Estimates for ideal, clean interfaces

We ran ML-predicted r2SCAN+rVV10 on Pt2Ge3(100) [Pnma] on top of YSF(0001) [P63/mmc] (remark: this method failed a lab check: work of separation) and found that its work of separation W_sep is 0.6 J m-2.
When SrHg(100) [Pm-3m] on top of Ca2PI(10-14) [R-3m] is calculated with ML-predicted r2SCAN+rVV10 (remark: this method failed a lab check: work of separation), the work of separation W_sep is 0.65 J m-2.
We ran ML-predicted r2SCAN+rVV10 on HfSi(110) [Pnma] on top of InPO4(001) [Cmcm] (remark: this method failed a lab check: work of separation) and found that its work of separation W_sep is 2.16 J m-2.
We ran ML-predicted r2SCAN+rVV10 on YPt2(111) [Fd-3m] on top of Be2C(111) [Fm-3m] (remark: this method failed a lab check: work of separation) and found that its work of separation W_sep is 1.97 J m-2.
We ran ML-predicted r2SCAN+rVV10 on Im-3m W(100) on I4/mmm Ba3In2O6(001) (remark: this method failed a lab check: work of separation) and found that its work of separation W_sep is 2.16 J m-2.
We ran ML-predicted r2SCAN+rVV10 on Cs(110) [Im-3m] on top of Ni3Si(111) [Pm-3m] and found that its work of separation W_sep is 1.17 J m-2.
When PdCoO2(0001) [R-3m] on top of YCuS2(100) [Pnma] is calculated with ML-predicted r2SCAN+rVV10 (remark: this method failed a lab check: work of separation), the work of separation W_sep is 2.26 J m-2.
When HfTe2(0001) [P-3m1] on top of TiSb2(101) [I4/mcm] is calculated with ML-predicted r2SCAN+rVV10, the work of separation W_sep is 0.5 J m-2.